Ba4GeN4 (space group P21/c), (001) surface
functional: ML-r²SCAN
ionization energy: 1.52 eV

AgCuS (100)/Rb₂Te (111)
functional: ML-r2SCAN+rVV10 with HSE06 band edges
valence offset (film less substrate): 0.53 eV

amorphous Al1O0.6N0.6 on Si
functional: ML-r2SCAN with hybrid band edges
remark: a learned potential made the glass; this method failed a lab check
electron barrier: 1.07 eV

amorphous Si15Te67As18
functional: ML-r2SCAN+D3
remark: a learned potential made the glass
estimated gap without tail states: 1.10 eV

Y₃Si₅/4H-SiC (000-1) Schottky contact
functional: ML-r2SCAN with HSE06 band edges
remark: this method failed a lab check
electron barrier: 2.08 eV

a-Si-Al-Sc-O-N (cation ratio Si:Al:Sc = 79:13:8, N/(N+O) = 0.17)
functional: ML-r²SCAN
remark: a learned potential made the glass
formation energy: -2.61 eV/atom

ordered Ba₀.₂₅Ca₀.₇₅Zn (space group I422)
functional: ML-r²SCAN
energy of formation: -0.19 eV/atom

ordered CuGa₀.₅Al₀.₅ (space group Pmma), (001) face
functional: ML-r²SCAN
adsorption energy of O by r2SCAN: -0.39 eV

ordered BaSe₀.₇₅S₀.₂₅ (space group R-3m)
functional: ML-r2SCAN and r2SCAN+rVV10
electronic permittivity: 4.68

Ga₁₀Sb₃SeS₉ (space group P-1)
functional: ML-r2SCAN+rVV10
mean lattice thermal conductivity with one isotope of each element at 300 K by the Boltzmann equation in r2SCAN: 5.4 W/(m K)

Tm₂MgRuO₆ (thulium magnesium ruthenium oxide) (space group P2₁/c), neutral missing O atom (v_O), O-rich limit
functional: ML-r²SCAN
defect formation energy: 4.79 eV

Pnma InSbS3(001) on P21/c Ca3WO6(010), fit 3
functional: ML-r2SCAN+rVV10
remark: this method failed a lab check
work of separation: 0.68 J/m²

Ga₂Te₃ (gallium telluride) (space group Cc), Sb dopant on a Te site (Sb_Te)
functional: ML-HSE
remark: further charges may be stable
transition level above valence band (0/-1): 0.10 eV

amorphous Si62Al31Y7 oxynitride with 20% N
functional: ML-HSE
remark: a learned potential made the glass
estimated gap with tail states: 4.77 eV

Ba6Sr2NiPt (space group Fm-3m)
functional: ML-r²SCAN
plasma frequency: 2.30 eV

BaTiO₃/Ba₀.₅Pb₀.₅Zr₀.₇₅Ge₀.₂₅O₃ heterojunction, (001) orientation, at the in-plane lattice constant of SrTiO₃
functional: an ML model of a dielectric-dependent hybrid + SOC
remark: this method failed a lab check
electron barrier from the first layer into the second: 1.37 eV

Sn (100)–Ga₂O₃ (100) (β-gallia type) interface
functional: ML-r2SCAN+rVV10
remark: this method failed a lab check
work of separation: 0.41 J/m²

Ca₃VO₄ (calcium vanadium oxide) (space group Cmmm)
functional: ML-r2SCAN+U and HSE06
static permittivity: 11.7

Pbcn AlTaO4(010) on Pna21 MgGeN2(010)
functional: ML-r2SCAN+rVV10 with HSE06 band edges
valence offset (film less substrate): -1.52 eV

intermetallic Mn₄VRu₃ (space group Pmmm)
functional: ML-r²SCAN
plasma frequency: 4.10 eV

RbAlI₃ (rubidium aluminum iodide) (space group P2₁/c)
functional: ML-r2SCAN+rVV10
remark: without LO-TO splitting
top optical phonon: 368 cm-1

a-Mg₀.₄₅Al₀.₃₄Si₀.₁₃Ti₀.₀₈Ox
functional: an ML model of a learned potential
density: 2.90 g/cm³

a-Si₀.₅₉K₀.₄₁Ox
functional: ML-r2SCAN with HSE06's shift
remark: a learned potential made the glass; this method failed a lab check
estimated Tauc gap: 5.75 eV

rhombohedral CuAlO₂ (01-12)/TbAuP (110) (F-43m), lattice match 2
functional: ML-r2SCAN+rVV10 with HSE06 band edges
remark: 4f levels left out
valence offset (film less substrate): -1.55 eV

a-Sb–Se (26 at.% Sb and 74 at.% Se)
functional: ML-r2SCAN+D3
remark: a learned potential made the glass
formation energy: -0.06 eV/atom

VSbTeO₈ (space group C2/c)
functional: ML-r2SCAN+U and HSE06
static permittivity: 11.6

Y₂InC (yttrium indium carbide) (space group P6₃/mmc)
functional: ML-r2SCAN+rVV10
bulk modulus: 71 GPa

BaCaZnF₆ (barium calcium zinc fluoride) (space group Imma)
functional: ML-r2SCAN and HSE06
static permittivity: 12.2

Cr₃AgRu₂F₁₆ (chromium silver ruthenium fluoride) (space group R-3)
functional: ML-r2SCAN+U and HSE06
static permittivity: 6.05

Fr4CuGaTe4 (space group I222)
functional: ML-r2SCAN+rVV10
hole mass: 2.27 m_e

Ba₃ZnNb₂O₉ (barium zinc niobium oxide) (space group P-3m1), Li dopant on a Zn site (Li_Zn), growth conditions most conducive to defect formation
functional: ML-r2SCAN with HSE06 band edges
remark: further charges may be stable
formation energy with Fermi level in mid gap: -0.33 eV

Ag₂SnAs₂S₃ (space group Amm2)
functional: ML-r²SCAN
energy of formation: -0.16 eV/atom